GeSe3 (space group C222_1) was studied in ML-r²SCAN+rVV10 and r²SCAN, where its conduction-band polaron mass equals 0.6 m0. BBaGaSe4 (space group P4/nbm) was studied in ML-r²SCAN+rVV10 and r²SCAN, where its conduction-band polaron mass equals 0.5 m0. Within ML-r2SCAN, Ge3Hf7Na4O22 (space group I222) is found to have a conduction-band polaron mass of 0.9 m0. CaGeO8P2 (space group C2/m) was studied in ML-r2SCAN, where its conduction-band polaron mass equals 1.4 m0. F8Ga2Sr (space group I4_1/acd) was studied in ML-r²SCAN+rVV10 and r²SCAN, where its conduction-band polaron mass equals 1.6 m0. Mg2N8Zr5 (space group F222) was studied in ML-r2SCAN, where its conduction-band polaron mass equals 0.4 m0. La6MgMo2S12Te (space group R3) was studied in ML-r²SCAN+rVV10 and r²SCAN, where its conduction-band polaron mass equals 2.2 m0. Within ML-r2SCAN, DyILi7N4STa (space group P3m1) is found to have a conduction-band polaron mass of 1.1 m0. Within ML-r2SCAN, CdMg7S24Zn16 (space group Pm) is found to have a conduction-band polaron mass of 0.26 m0. Within ML-r²SCAN+rVV10 and r²SCAN, Ba4Cd3S12U2 (space group P6_3) is found to have a conduction-band polaron mass of 6 m0. AlBCaO4 (space group Pccn) was studied in ML-r2SCAN, where its conduction-band polaron mass equals 0.9 m0. AlGaInSb3 (space group Imm2) was studied in ML-r²SCAN+rVV10 and r²SCAN, where its conduction-band polaron mass equals 0.05 m0. NbO4Sc (space group I4_1/a) was studied in ML-r2SCAN, where its conduction-band polaron mass equals 9 m0. GaK2Sb (space group Cmcm) was studied in ML-r²SCAN+rVV10 and r²SCAN, where its conduction-band polaron mass equals 0.4 m0. Within ML-r²SCAN+rVV10 and r²SCAN, AlAsS4 (space group P-42c) is found to have a conduction-band polaron mass of 1.3 m0. Within ML-r²SCAN+rVV10 and r²SCAN, PSr (space group P-62m) is found to have a conduction-band polaron mass of 0.4 m0. Within ML-r2SCAN, Ac2GeS5 (space group P2_1/c) is found to have a conduction-band polaron mass of 2.2 m0. FrNdSe4Si (space group P2_1) was studied in ML-r²SCAN+rVV10 and r²SCAN, where its conduction-band polaron mass equals 2.0 m0. Mg3BLaO6 (space group R-3c) was studied in ML-r2SCAN, where its conduction-band polaron mass equals 1.3 m0. Within ML-r2SCAN, CuInPt2S4 (space group I-42m) is found to have a conduction-band polaron mass of 0.4 m0. ZnGeAsP (space group Cc) was studied in ML-r2SCAN, where its conduction-band polaron mass equals 0.17 m0. Ba3Ca3O14P2Te (space group P321) was studied in ML-r2SCAN, where its conduction-band polaron mass equals 1.4 m0. Ba4Nb2O9 (space group P-62m) was studied in ML-r2SCAN, where its conduction-band polaron mass equals 3.8 m0. Within ML-r²SCAN+rVV10 and r²SCAN, Al2GaP3 (space group C2/m) is found to have a conduction-band polaron mass of 0.37 m0. C5H11O6P (space group P-1) was studied in ML-r2SCAN, where its conduction-band polaron mass equals 2.3 m0. SSe2TeZn4 (space group I-42m) was studied in ML-r²SCAN+rVV10 and r²SCAN, where its conduction-band polaron mass equals 0.15 m0. Within ML-r²SCAN+rVV10 and r²SCAN, Sr2CaIn2As4 (space group C2/m) is found to have a conduction-band polaron mass of 0.29 m0. B2CaIn2O7 (space group R-3c) was studied in ML-r2SCAN, where its conduction-band polaron mass equals 0.7 m0. Ga4Sb2SeSi (space group I-42m) was studied in ML-r²SCAN+rVV10 and r²SCAN, where its conduction-band polaron mass equals 0.07 m0. Within ML-r2SCAN, AlBCa3O8 (space group I-4) is found to have a conduction-band polaron mass of 6 m0. GaMg3O6Rh (space group R-3c) was studied in ML-r2SCAN, where its conduction-band polaron mass equals 0.7 m0. Within ML-r²SCAN+rVV10 and r²SCAN, ZnCd3Se4 (space group P-43m) is found to have a conduction-band polaron mass of 0.11 m0.